Estimated by a model fitted to DFT

compound; functional; interface separation energy [J m-2]
Fd-3m LaNi2(100) covered by Fd-3m YRh2(110); estimated r2SCAN+rVV10; 3.25
Pmmn RuB2(100) on P63/mmc Ti3AlC2(0001); estimated r2SCAN+rVV10; 4.87
Fd-3m SrPd2(110) covered by Pmmn RuB2(110); estimated r2SCAN+rVV10; 3.35
P63/mmc K3As(0001) on P63/mmc MoSe2(0001); estimated r2SCAN+rVV10; 0.42
Fd-3m LaRh2(110) covered by Im-3m Na(110); estimated r2SCAN+rVV10; 1.24
C2/m ZnV2O6(10-1) covered by R-3m Al4C3(0001); estimated r2SCAN+rVV10; 1.02
P-6m2 NbN(10-10) covered by P4/nmm TaMoN(001); estimated r2SCAN+rVV10; 1.59
Fd-3m LaNi2(100) covered by P6_3/mmc Ho(10-10); estimated r2SCAN+rVV10; 2.75